Output of a DFT surrogate for known or invented materials (not simulated directly)

NdAu2Zn2 [P4/nmm], (001) surface by ML-r²SCAN -> work function φ 3.85 eV
Sc2Ti6Ge2PtN3 [Pnma, #62], (211) face by ML-r²SCAN -> work function φ 3.61 eV
LiCuPt2 [Fm-3m], (110) surface by ML-PBEsol -> work function φ 4.64 eV
Ti2Nb8NiSeS8 [Cm, #8], (110) face by ML-PBEsol -> work function φ 4.01 eV
half-Heusler YAuPb, (331) face by ML-r²SCAN -> work function φ 3.70 eV
CuMgZn2S4 [I-42m, #121], (102) face by ML-rev-vdW-DF2 -> work function φ 5.89 eV
YPbF [P4/nmm, #129], (111) face by ML-r²SCAN -> work function φ 3.29 eV
Mg3Pd4In [I4/mmm, #139], (101) face by ML-r²SCAN -> work function φ 3.88 eV
Co2Cr2C3 [R-3m, #166], (01-18) face by ML-r²SCAN -> work function φ 4.57 eV
ZrNbSi2 [Pmc21, #26], (010) face by ML-r²SCAN -> work function φ 4.11 eV
Ba3Zr3Ge9BiN [R-3m, #166], (01-15) face by ML-r2SCAN+rVV10 -> work function φ 3.49 eV
TiAgGe2 [P-1, #2], (100) face by ML-r²SCAN -> work function φ 4.49 eV